Q: What does ML-r²SCAN+U give for Ba3 O12 Sr1 Ta2 W2 (Fm-3m, No. 225)?
A: The mh is 1.3 m_e.

Q: What does ML-r²SCAN+rVV10 give for Cr3 Cu1 Mg1 S12 V3 (R3m, No. 160)?
A: The mh is 3 m_e.

Q: What does ML-r²SCAN+U give for Fe1 Ga1 Li1 Mg1 Ni2 O7 (P-1, No. 2)?
A: The mh is 2.4 m_e.

Q: What does ML-r²SCAN+rVV10 give for As3 B4 S4 (P312, No. 149)?
A: The mh is 0.8 m_e.

Task: estimate the ML-HSE06 with spin-orbit coupling where it matters, averaged at 300 K, over all directions result for Zn2Cu7AgSn4Hg2S16 (P-1).
Answer: HSE06 mean hole effective mass mh* 1.1 m_e

Q: What does ML-r²SCAN give for RbAgAl2F8 (P4/ncc)?
A: The mh is 21 m_e.

Q: What does ML-r²SCAN+U give for YNiO2 (R3m)?
A: The mh is 4 m_e.

Task: estimate the ML-r²SCAN result for Ba1 Cu2 Se4 Sn1 (I-42d, No. 122).
Answer: mh 0.8 m_e

Q: What does ML-r²SCAN+rVV10 give for Cs1 Li1 S2 Sn1 (C2/m, No. 12)?
A: The mh is 2.0 m_e.

Task: estimate the ML-r²SCAN+rVV10 result for C16H16Cl4O6S2 (P-1).
Answer: mh 8 m_e

Task: estimate the ML-r²SCAN+U result for CsVNiBr3F3 (R-3m).
Answer: mh 7 m_e

Task: estimate the ML-r²SCAN result for Fe1 Ge1 Si30 (P1, No. 1).
Answer: mh 0.6 m_e

Q: What does ML-r²SCAN give for Li7 Na3 O28 P6 Zn8 (P-1, No. 2)?
A: The mh is 9 m_e.

Q: What does ML-r²SCAN+rVV10 give for Bi1 Cs7 O41 Sc24 (Cmc2₁, No. 36)?
A: The mh is 12 m_e.

Q: What does ML-r²SCAN+rVV10 give for C15H13N3O2S (P-1)?
A: The mh is 9 m_e.

Task: estimate the ML-r²SCAN+rVV10 result for Li2(NH3)8Te2 (P-1).
Answer: mh 7 m_e

Task: estimate the ML-r²SCAN+rVV10 result for Cl4 H37 N24 Na1 O10 (P-1, No. 2).
Answer: mh 17 m_e

Task: estimate the ML-r²SCAN result for Pd1 Se1 (P4₂/m, No. 84).
Answer: mh 1.2 m_e

Task: estimate the ML-r²SCAN result for As2 Ba10 O5 P3 Sb5 Zn10 (P-1, No. 2).
Answer: mh 0.5 m_e

Task: estimate the ML-r²SCAN result for Hf1 Mg1 Mo1 O6 (C2/c, No. 15).
Answer: mh 3.0 m_e

Q: What does ML-r²SCAN give for Sn2(SeO4)3 (R-3)?
A: The mh is 12 m_e.

Task: estimate the ML-r²SCAN result for Ag1 S4 Y1 (P4/nbm, No. 125).
Answer: mh 0.5 m_e

Q: What does ML-r²SCAN give for Na4WSe4S (P-1)?
A: The mh is 2.2 m_e.

Q: What does ML-r²SCAN give for Ca1 In2 P2 (R-3m, No. 166)?
A: The mh is 0.19 m_e.

Q: What does ML-r²SCAN give for Ga10 Ge2 O19 (Cmc2₁, No. 36)?
A: The mh is 11 m_e.

Task: estimate the ML-r²SCAN result for Sr7NiSn8O24 (P4mm).
Answer: mh 3 m_e

Q: What does ML-r²SCAN+rVV10, without spin-orbit coupling, averaged at 300 K, over all directions give for Br6 Mg1 Tl1 U1 (P-31c, No. 163)?
A: The direction-averaged hole mass is 29 m_e.

Task: estimate the ML-r²SCAN+rVV10 result for CdH₆C₆N₅O₂F (P2₁, No. 4).
Answer: mh 6 m_e

Q: What does ML-r²SCAN+rVV10 give for Ag2 Cl12 In2 K3 Rb1 (P2₁/c, No. 14)?
A: The mh is 2.1 m_e.

Task: estimate the ML-r²SCAN+rVV10 result for Sr4LiCu7Ge4S16 (I4cm).
Answer: mh 2.2 m_e

Q: What does ML-r²SCAN give for Mg1 O6 Pa1 Sb1 (P-31c, No. 163)?
A: The mh is 2.6 m_e.

Q: What does ML-r²SCAN+U give for Ni3Ge3V2O12 (I212121)?
A: The mh is 16 m_e.